These calculated values have been blurred a little, so none is exact

Within approximate HSE06, the Al_Si-Mg_Si complex in 4H-SiC is found to have a stabilization energy of the pair in Al_Si(-1) + Mg_Si(-2) → Al_Si–Mg_Si(-3) of -0.6 eV. Within approximate HSE06, Nb at a site normally held by Hf next to Lu occupying one Hf site in monoclinic HfO2 is found to have a binding energy (positive if they attract) (Lu_Hf(-1) + Nb_Hf(+1) → Lu_Hf–Nb_Hf(0)) of 0.31 eV. Within approximate HSE06, substitutional Al on the Hf sublattice paired with Sc at a Hf site in HfZrO4 (space group Pc) (an ordered alloy) is found to have a binding energy of the complex formed via Al_Hf(-1) + Sc_Hf(-1) → Al_Hf–Sc_Hf(-2) of -0.21 eV. The first-neighbour pair formed by Al at a site normally held by Ga and one In atom in place of a host Ga atom in α-GaN was studied in approximate HSE06, where its complex binding energy with E_F at the valence band's top equals -0.08 eV.